Surrogate-model predictions

compound & theory & remark & result \\
\hline
Fm-3m LaTe(100) on Fm-3m K2Se(111) & ML-r2SCAN+rVV10 & this method failed a lab check: work of separation & work of separation (WoS) 0.33 J/m^2 \\
Ce(001) on top of Sn-terminated Zr2SnC(0001) (211 MAX structure) & ML-r2SCAN+rVV10 & this method has passed no lab check, and failed one on pairs that react & interfacial cleavage energy 2.92 J/m^2 \\
P63/mmc NiSb(0001) on I41md NbAs(101) & ML-r2SCAN+rVV10 & - & work of separation (WoS) 2.75 J/m^2 \\
hexagonal Cd(0001)/hexagonal Ru(0001) & ML-r2SCAN+rVV10 & - & work of separation (WoS) 2.73 J/m^2 \\
pyrochlore Bi2Ru2O7(110)/rhombohedral Ni3Se2(11-20) & ML-r2SCAN+rVV10 & - & work of separation (WoS) 2.33 J/m^2 \\
Im-3m Ir3Ge7(100) on I41md NbAs(001) & ML-r2SCAN+rVV10 & - & work of separation (WoS) 3.61 J/m^2 \\
1T'-MoTe2(001)/fcc Rh(111) & ML-r2SCAN+rVV10 & - & work of separation (WoS) 1.76 J/m^2 \\
hexagonal TaB2(10-12)/orthorhombic LaRh(010) & ML-r2SCAN+rVV10 & - & work of separation (WoS) 2.61 J/m^2 \\